Surrogate-model predictions

A Be_Ge substitution paired with an O interstitial in zinc-blende SiGe (an ordered alloy) was studied in estimated HSE06, where its binding energy (positive if they attract) (between neutral defects) equals 0.6 eV.

An As_N substitution paired with silicon replacing a nitrogen atom in wurtzite GaN (space group P63mc) was studied in estimated HSE06, where its binding energy (positive if they attract) (between neutral defects) equals 0.56 eV.

Within ML-estimated HSE06, a complex of one B atom in place of a host C atom and the Mg_Si substitutional defect at nearest-neighbour separation in 4H-SiC (remark: shallow levels aren't counted) is found to have a ε(-2/-3) − E_V of 2.98 eV.

The +1 state of Fe_int in Y3Al5O12 (garnet) was studied in ML-predicted r2SCAN, where its energy barrier for diffusion (excluding formation) equals 0.52 eV.

The C interstitial as a nearest neighbour of the F_O substitutional defect in alpha-Al2O3 (space group R-3c) was studied in ML-estimated HSE06, where its binding energy (attraction positive) for F_O(+1) + C_i(-2) → F_O–C_i(-1) equals 1.89 eV.

A nearest-neighbor pair of germanium replacing a silicon atom and gallium at a silicon site in β-Si3N4 (space group P63/m) was studied in estimated HSE06, where its binding energy evaluated at mid-gap equals -0.06 eV.

Li at an interstitial site and the Fe interstitial side by side in ZB GaAs was studied in ML-estimated HSE06 (remark: shallow levels aren't counted), where its transition level above valence band (+2/+1) equals 0.42 eV.

Within estimated HSE06, a nearest-neighbor pair of a sodium atom occupying a germanium site and cadmium at a germanium site in tetragonal GeO2 is found to have a stabilization energy of the pair in Cd_Ge(0) + Na_Ge(0) → Cd_Ge–Na_Ge(0) of 1.45 eV.

Within estimated HSE06, Pt atom at an interstitial site in the +2 charge state in Si2N2O (orthorhombic) is found to have an energy barrier for diffusion (excluding formation) of 0.88 eV.

The nearest-neighbour pair of an interstitial Mn atom and the Zr-on-Zn substitution in wurtzite ZnO was studied in ML-estimated HSE06, where its defect-pair binding energy for Zr_Zn(+2) + Mn_i(0) + e⁻ → Zr_Zn–Mn_i(+1) equals 0.48 eV.

Within surrogate HSE, the nitrogen interstitial paired with the vanadium interstitial in diamond cubic silicon is found to have a binding energy (positive if they attract) (Fermi level at the conduction band's bottom) of 2.13 eV.

Migration of interstitial Nb in SnO (space group P4/nmm) (tetragonal, charge 0) was studied in ML-estimated r2SCAN, where its rate-limiting migration barrier equals 1 eV.

Within estimated HSE06, an aluminum atom occupying a lanthanum site next to substitutional magnesium on the lanthanum sublattice in A-type La2O3 is found to have a binding energy for E_F pinned at mid-gap of 0.18 eV.

Ga occupying one Si site paired with As on the O sublattice at nearest-neighbour distance in α-quartz SiO2 (space group P3221) was studied in ML-predicted HSE06, where its Fermi-level-dependent binding energy at the conduction band's bottom equals -0.81 eV.

The Ba_Sn-V_O complex in rutile SnO2 was studied in ML-HSE06, where its fixed-charge binding energy (q = +2) equals 1.61 eV.

Within ML-HSE06, the Ca_Zr-In_Zr complex in monoclinic ZrO2 is found to have a binding energy (positive if they attract) (Ca_Zr(0) + In_Zr(0) → Ca_Zr–In_Zr(0)) of 0.82 eV.

Within ML-HSE06, a single H interstitial immediately neighbouring an extra Ni atom between lattice sites in 3C-GaP is found to have a charge-conserving binding energy for H_i(-1) + Ni_i(0) → H_i–Ni_i(-1) of 0.58 eV.

Within ML-estimated HSE06, Re at a site normally held by In and the W-on-Zn substitution on neighbouring sites in crystalline InGaZnO4, with Ga and Zn ordered in rows is found to have a binding energy associated with Re_In(+2) + W_Zn(+3) → Re_In–W_Zn(+5) of -1.5 eV.

Diffusing As interstitials with charge -1 in C (diamond-cubic) was studied in ML-HSE06, where its rate-limiting migration barrier equals 4.01 eV.

The S_O-V_O pair with charge 0 in Y2O3 (space group Ia-3) (bixbyite) was studied in estimated r2SCAN, where its activation energy for migration equals 2.4 eV.

Within ML-estimated HSE06, Sc on Al's site next to interstitial Fe in wurtzite AlN is found to have a defect-pair binding energy for Sc_Al(0) + Fe_i(0) → Sc_Al–Fe_i(0) of 0.44 eV.

B on the Hf sublattice as a nearest neighbour of one Mg atom in place of a host Hf atom in monoclinic HfO2 (space group P21/c) was studied in surrogate HSE06 (remark: shallow levels aren't counted), where its transition level below conduction band (-1/-3) equals 3.75 eV.

Within surrogate HSE06, Sb on interstitial sites [+1] in Ge (diamond-cubic) is found to have a migration barrier of 0.99 eV.

Within ML-predicted r2SCAN, Cr in interstitial configuration in charge state +3 in InP (space group F-43m) (zinc-blende) is found to have a migration barrier of 1.46 eV.